ML-r2SCAN+rVV10 gives Bi(0001) on Pt2Si(112) (ThH2 structure) (remark: this method failed a lab check) a work of separation of 1.22 J/m². ML-r2SCAN+rVV10 gives 1L-PtS₂/NiAl(110) a unrelaxed work of separation of 1.35 J/m². ML-PBEsol predicts that EuCo2Si2 (I4/mmm) has a resistivity at 300 K of 15.2 μΩ cm. ML-r2SCAN on a learned potential's paths gives Sr migration by the vacancy mechanism in Sr3Ga2Ge3 (Cmcm) (path: the easiest) a migration barrier of 0.94 eV.